According to ML-r²SCAN+rVV10, C2/m Al2O3(100) on Pnma Ca2Sn(001) (remark: this method failed a lab check) has an ideal work of separation of 0.6 J/m^2.

According to ML-DFT-PBEsol, a Sr5LaY(010) slab [Imm2] has a work function of 2.6 eV.

At the ML-r²SCAN+D3 level, amorphous Se48Te38Sb14 (remark: a learned potential made the glass) shows an estimated band gap excluding tail states of 1.0 eV.

According to ML-r²SCAN+rVV10 with HSE06 band edges, a cubic BaZrO3(110)/trigonal Nd2O2S(0001) junction (remark: 4f levels left out) has a ΔEv (BaZrO3 relative to Nd2O2S) of -1.2 eV.

At the ML-HSE06 + spin-orbit coupling level, the interface of GaAsSb (56.25% Sb) with Al0.25Ga0.75As0.0625Sb0.9375, strained to InP (001) (remark: this method failed a lab check) shows a ΔEv (GaAs0.4375Sb0.5625 relative to Al0.25Ga0.75As0.0625Sb0.9375) of -0.2 eV.

At the ML-r²SCAN+rVV10 level, the SeS bilayer (remark: this method failed a lab check) shows a W_sep of 0.28 J/m^2.

At the ML-DFT-r2SCAN level, Sr4GaSiO10 [Imm2] (T = 300 K) shows a lattice thermal conductivity without isotope scattering of 1.5 W/(m·K).

According to ML-r²SCAN with HSE06 band edges, Br at the S position in Hf2N2S [Immm] (remark: further charges may be stable) has a (−1/0) level relative to the valence band maximum of 3.0 eV.